Machine-learning estimates, not calculations

ML-predicted DFT-HSE06 predicts that C(O)–Sb(Hf) in ordered Hf0.5Zr0.5O2 (Pc) (ordered alloy) (remark: shallow levels aren't counted) has a (5+/3+) level relative to the valence band maximum of 2.52 eV.
surrogate DFT-HSE06 gives diffusion of interstitial tantalum in β-Ga2O3 (C2/m) (charge state +1) a migration barrier of 1.15 eV.
ML-predicted DFT-HSE06 predicts that Sb(Si)–v(Si) in 4H-CSi has a binding energy (neutral pair from neutral constituents, energy released on pairing) of 2.6 eV.
ML-predicted DFT-HSE06 predicts that Ag(Si)–Al(Si) in Si (remark: shallow levels aren't counted) has a (+/0) level relative to the valence band maximum of 0.11 eV.